Estimates for ideal, clean interfaces

With ML-predicted r2SCAN+rVV10, we obtain for I-4 Zr3Te(110) on P63/mmc RhTe(10-10) a work of separation of 3.57 J m-2.

With ML-predicted r2SCAN+rVV10, we obtain for tetragonal yttrium disilicide (001) deposited on rhombohedral LaCuO₃(011̄2) a work of separation of 6.23 J m-2.

With ML-predicted r2SCAN+rVV10, we obtain for antiperovskite Ti₃AlN(100) deposited on tetragonal BaNb₄O₆(100) a work of separation of 4.43 J m-2.

Calculations on Fm-3m Co(111) on P42/mnm CoGa3(111) with ML-predicted r2SCAN+rVV10 yield a work of separation of 3.16 J m-2.

Calculations on cubic zirconium dodecaboride (100) deposited on ferroelectric orthorhombic hafnium oxide (100) with ML-predicted r2SCAN+rVV10 (remark: this method failed a lab check: work of separation) yield a work of separation of 2.28 J m-2.

Calculations on tetragonal V₈N(100) deposited on β′-TaRu(101) with ML-predicted r2SCAN+rVV10 yield a work of separation of 5.61 J m-2.

With ML-predicted r2SCAN+rVV10, we obtain for cubic lanthanum tristannide (111) deposited on CaCu5-type YCo₅(0001) a work of separation of 2.92 J m-2.

With ML-predicted r2SCAN+rVV10, we obtain for the Hf-terminated orthorhombic perovskite-structured strontium hafnate (101)–scandium(0001) interface (remark: this method failed a lab check: a work of adhesion's change between two substrates) a work of separation of 1.95 J m-2.

Calculations on hexagonal Zr₅Si₃(101̄0) deposited on cubic BaMoO₃(110) with ML-predicted r2SCAN+rVV10 yield a work of separation of 2.7 J m-2.

Calculations on hexagonal titanium diboride (0001) deposited on trigonal hafnium disulfide (0001) with ML-predicted r2SCAN+rVV10 (remark: this method failed a lab check: work of separation) yield a work of separation of 2.55 J m-2.

Calculations on Fm-3m Au(100) on P-3m1 TiTe2(0001) with ML-predicted r2SCAN+rVV10 yield a work of separation of 0.97 J m-2.

With ML-predicted r2SCAN+rVV10, we obtain for cubic MgPd(110) deposited on antiperovskite Na₃OCl(100) (remark: this method failed a lab check: work of separation) a work of separation of 1.31 J m-2.

With ML-predicted r2SCAN+rVV10, we obtain for orthorhombic InSbS₃(001) deposited on rhombohedral scandium borate (101̄4) a work of separation of 0.43 J m-2.

With ML-predicted r2SCAN+rVV10, we obtain for orthorhombic palladium monogermanide (011) deposited on cubic calcium telluride (100) (remark: this method failed a lab check: work of separation) a work of separation of 0.64 J m-2.

Calculations on C15 HfMo₂(110) deposited on fcc palladium(110) with ML-predicted r2SCAN+rVV10 yield a work of separation of 5.46 J m-2.

Calculations on cubic BaNbO₃(110) deposited on orthorhombic potassium cuprate(III) (010) with ML-predicted r2SCAN+rVV10 (remark: this method failed a lab check: work of separation) yield a work of separation of 0.53 J m-2.

With ML-predicted r2SCAN+rVV10, we obtain for hexagonal cadmium(101̄1) deposited on cubic ruthenium aluminide (110) a work of separation of 2.61 J m-2.

With ML-predicted r2SCAN+rVV10, we obtain for the scheelite-structured calcium tungstate (001)–titanium aluminide (101) interface (remark: this method failed a lab check: a work of adhesion's change between two substrates) a work of separation of 1.44 J m-2.

Calculations on the scheelite-structured calcium molybdate (001)–molybdenum(110) interface with ML-predicted r2SCAN+rVV10 (remark: this method failed a lab check: a work of adhesion's change between two substrates) yield a work of separation of 1.75 J m-2.

With ML-predicted r2SCAN+rVV10, we obtain for tetragonal copper tungsten sulfide (001) deposited on cubic iron disulfide (100) a work of separation of 0.74 J m-2.

Calculations on trigonal magnesium iodide (0001) deposited on cubic zirconia(110) with ML-predicted r2SCAN+rVV10 yield a work of separation of 0.42 J m-2.

Calculations on cubic scandium trialuminide (111) deposited on cubic thorium mononitride (111) with ML-predicted r2SCAN+rVV10 yield a work of separation of 2.61 J m-2.

Calculations on MAX-phase Ti₂AlN(0001) deposited on hexagonal Hf₅Al₃N(0001) with ML-predicted r2SCAN+rVV10 yield a work of separation of 4.29 J m-2.

Calculations on cubic tantalum nitride (100) deposited on cubic yttrium monoselenide (100) with ML-predicted r2SCAN+rVV10 yield a work of separation of 1.22 J m-2.